About these data: all values are estimated by a machine-learned model of the named method and are neither calculated nor measured. Some random noise has been added.

If you need the defect-defect binding energy for the P_N substitutional defect as a nearest neighbour of interstitial Hf in orthorhombic Si2N2O (remark: all defects neutral), ML-estimated HSE06 gives 1.20 eV.
Estimated interfacial dopant segregation energy for an interstitial Zr atom at the junction of Cu and Si(001) (remark: an idealized interface) (ML-estimated r2SCAN): -1.6 eV.
For an extra Hf atom between lattice sites at the Re (hcp)/Si(001) interface (remark: an idealized interface), the ML-estimated r2SCAN interface segregation energy is -4.2 eV.
Turning to one Pd atom in an interstitial position in the interfacial region of HfZn2/Si(110) (remark: an idealized interface), the ML-estimated r2SCAN segregation energy amounts to -1.9 eV.
If ML-estimated HSE06 is used for O substituting for Si in the first coordination shell of La substituting for Si in silicon, the resulting complex binding energy (sum of the two neutral formation energies minus that of the neutral pair) is 3.71 eV.
Next is an interstitial Ni atom in the interfacial region of amorphous Lu2O3/Ge(001) (remark: an idealized interface; a learned potential made the glass), where ML-estimated r2SCAN puts the interface segregation energy (lowest-energy interface site minus semiconductor bulk site) at about -0.17 eV.
The ML-estimated HSE06 functional places the pair binding strength (energy by which the neutral pair lies below its separate neutral constituents) for substitutional La on the Si site and the F_i defect in adjacent positions in the SiGe, ordered as zinc blende (the real alloy is random) lattice at 2.0 eV.
In ML-estimated r2SCAN, the segregation energy per atom (most stable interface position minus a position inside the semiconductor) associated with the vanadium interstitial at the interface between Ta2AlC and Si(111) (remark: an idealized interface) is about -1.9 eV.
For the 1NN complex of the Nb interstitial with the Ti interstitial in diamond (remark: all defects neutral), ML-estimated HSE06 gives the pairwise binding energy as about 6.2 eV.
With exchange and correlation described by ML-estimated HSE06, the interstitial trapping energy (energy before capture minus energy after, neutral charge states throughout) for a single Se2V defect in Ge after capturing Ti at an interstitial site is about 1.91 eV.
As for interstitial Ag added to the dopant-decorated vacancy As4V in Si (remark: all defects neutral), the interstitial trapping energy with ML-estimated HSE06 comes out at about 3.14 eV.
Density functional theory with ML-estimated HSE06 puts the pair stabilization energy (energy saved by combining two neutral defects into a neutral complex) for the 1NN complex of the Si_O substitutional defect with a vacancy left by a missing O atom in rutile GeO2 at about 1.0 eV.
Q: What is the ML-estimated r2SCAN segregation energy (minimum dopant energy over interface sites minus its energy within the semiconductor) for PtAl2 on Si(110) with the Sc interstitial at the interface (remark: an idealized interface)? A: -3.13 eV.
Note on one Al atom in place of a host Si atom paired with Ni on the Ge sublattice at nearest-neighbour distance in SiGe, ordered as zinc blende (the real alloy is random): pair binding strength (energy by which the neutral pair lies below its separate neutral constituents) with ML-estimated HSE06 is 0.0 eV.
Q: What is the ML-estimated HSE06 interstitial-to-cluster binding energy for the BeV complex in Ge (Fd-3m) after capturing interstitial Fe (remark: all defects neutral)? A: about 3.4 eV.
Here the best-site segregation energy for a single Cu interstitial at the boundary between Si(110) and a film of EuSi2 (remark: an idealized interface) is given by ML-estimated r2SCAN as -2.4 eV.
